Machine-learning estimates, not calculations

1. Co2Si(100) covered by HfMo2(110): estimated r²SCAN+rVV10 separation work 5.81 J m-2
2. ThOTe(001) covered by Sr2Ta2O7(010): estimated r²SCAN+rVV10 separation work 0.27 J m-2
3. TlErS2(0001) covered by Ag2BaS2(0001): estimated r²SCAN+rVV10 separation work 0.36 J m-2
4. Hf3AlN(021) covered by Ti(0001): estimated r²SCAN+rVV10 separation work 4.21 J m-2
5. GaP(111)B covered by PtIn2(111): estimated r²SCAN+rVV10 (remark: this method failed a lab check: work of separation) separation work 1.67 J m-2
6. TiPtGe(110) covered by BaNbO3(100): estimated r²SCAN+rVV10 (remark: this method failed a lab check: work of separation) separation work 2.11 J m-2
7. NdAlO3(01-12) covered by Hf5Te4(110): estimated r²SCAN+rVV10 (remark: this method failed a lab check: work of separation) separation work 1.05 J m-2
8. NbPd3(112) covered by V2AlC(0001): estimated r²SCAN+rVV10 separation work 5.29 J m-2
9. Cu2HgSiTe4(001) covered by RuAl(110): estimated r²SCAN+rVV10 (remark: this method failed a lab check: work of separation) separation work 1.86 J m-2
10. Al(111) covered by HfSi(210): estimated r²SCAN+rVV10 separation work 2.17 J m-2
11. GaAs(110) covered by Re(0001): estimated r²SCAN+rVV10 (remark: this method failed a lab check: work of separation) separation work 2.61 J m-2
12. Fm-3m Au(100) on P63/mmc Co(10-10): estimated r²SCAN+rVV10 separation work 3.05 J m-2
13. Mo2B(001) covered by Hf3Ge(100): estimated r²SCAN+rVV10 separation work 4.31 J m-2
14. KI(110) covered by NiSi3P4(100): estimated r²SCAN+rVV10 separation work 0.28 J m-2
15. I4/mmm TiAl3(001) on R-3m PtCoO2(0001): estimated r²SCAN+rVV10 separation work 6.58 J m-2
16. GaAs(110) covered by TiS3(001): estimated r²SCAN+rVV10 separation work 0.24 J m-2
17. cubic GaN(110) covered by Ni(111): estimated r²SCAN+rVV10 (remark: this method failed a lab check: work of separation) separation work 2.25 J m-2
18. CaMg2Sb2(10-11) covered by InTe(100): estimated r²SCAN+rVV10 (remark: this method failed a lab check: work of separation) separation work 0.58 J m-2
19. HfSe3(001) covered by RuAl(111): estimated r²SCAN+rVV10 (remark: this method failed a lab check: work of separation) separation work 2.24 J m-2
20. OsB2(110) with a Ta(110) overlayer: estimated r²SCAN+rVV10 (remark: this method has passed no lab check, and failed one on pairs that react) ideal work of separation (W_sep) 5.38 J m-2
21. CuS(0001) covered by Ni(110): estimated r²SCAN+rVV10 separation work 2.87 J m-2
22. P21/c BaO2H2(001) on R-3m La2GeI2(0001): estimated r²SCAN+rVV10 separation work 0.28 J m-2
23. P4/mbm Nb3Si2(100) on P4/mmm FePd(001): estimated r²SCAN+rVV10 separation work 5.41 J m-2
24. Fd-3m LiGa(110) on F-43m ZrCoBi(110): estimated r²SCAN+rVV10 (remark: this method failed a lab check: work of separation) separation work 2.41 J m-2